Estimates for ideal, clean interfaces

Task: estimate the estimated r²SCAN+rVV10 result for rhodium(111) [Fm-3m] covered by tantalum hemicarbide (0001) [P-3m1].
Answer: work of separation 6.29 J m-2

Q: What does estimated r²SCAN+rVV10 give for aluminum arsenide (110) [F-43m] covered by SrAu2O4(110) [I41/a]?
A: The work of separation is 2.52 J m-2.